| Crystal | Space group | Case | Method | Remark | Result |
|---|---|---|---|---|---|
| amorphous Ge$_{5}$Sb$_{40}$Te$_{50}$S$_{5}$ (at.%) | - | - | ML-r2SCAN+D3 | a learned potential made the glass | formation energy E$_{f}$ -0.01 eV atom⁻¹ |
| (10$\bar{1}$1)-oriented hexagonal RbBa$_{3}$Sc$_{2}$ surface | P6/mmm, No. 191 | - | ML-DFT-r2SCAN | - | surface energy 0.32 J m-2 |
| trigonal Sr$_{3}$SeS$_{2}$ | P$\bar{3}$m1, No. 164 | substitutional K impurity at the Sr site (K$_{\mathrm{Sr}}$), in the growth that favours it most | ML-r2SCAN with HSE06 band edges | further charges may be stable | ΔH$_{f}$ (E$_{F}$ = E$_{VBM}$ + E$_{g}$/2) -0.09 eV |
| cubic ZrMnFe$_{4}$ | F$\bar{4}$3m, No. 216 | neutral Zr vacancy defect (Vac$_{\mathrm{Zr}}$), Zr-rich | ML-DFT-r2SCAN | - | formation enthalpy 3.61 eV |
| LaScF6 | P-1 | - | ML-DFT-r2SCAN | - | G-modulus 32.0 GPa |
| Y-doped Al at 450 K | - | - | ML-DFT-r2SCAN | - | free energy of grain boundary segregation -0.95 eV |
| Cmcm TiSi2(001) on Pm-3m TaIr3(110) | - | - | ML-r2SCAN+rVV10 | this method failed a lab check | ideal work of separation (W$_{sep}$) 5.09 J m-2 |
| V5Cr6Pd2C7 | P3m1 | - | ML-DFT-r2SCAN | - | K$_{0}$ 218 GPa |
| monoclinic Ag$_{2}$SiS$_{3}$ (001) on cubic TiW (100) [bcc (100)] | - | - | ML-r2SCAN+rVV10 | this method failed a lab check | ideal work of separation (W$_{sep}$) 2.79 J m-2 |
| monoclinic MoO$_{2}$ (010) on orthorhombic Y$_{4}$C$_{5}$ (110) | - | - | ML-r2SCAN+rVV10 | this method failed a lab check | ideal work of separation (W$_{sep}$) 2.05 J m-2 |
| monoclinic Mn$_{2}$InCrS$_{6}$ | C2/m, No. 12 | - | ML-r2SCAN+rVV10 | - | free-carrier plasma frequency 1.19 eV |
| Sc3HfC2 | P3m1 | - | ML-DFT-r2SCAN | - | formation energy from the elements -0.62 eV atom⁻¹ |